Machine-learning estimates, not calculations

beta-Si3N4 (P63/m), Ag_Si-V_N pair by surrogate HSE06 → defect-pair binding energy for Ag_Si(+1) + v_N(+1) → Ag_Si–v_N(+2) 4.1 eV
4H-SiC (P63mc), complex of H at an interstitial site and the Cu_Si substitutional defect at nearest-neighbour separation by surrogate HSE06 → complex binding energy for total charge -1 2.39 eV